Rough figures, taken from calculations and perturbed at random

{"formula": "orthorhombic Si₂N₂O", "sg": "Cmc2₁", "case": "interstitial Na diffusion, orthorhombic, 1+ charge state", "xc": "approximate r2SCAN", "migration barrier (along [0 0 1]) [eV]": 0.72}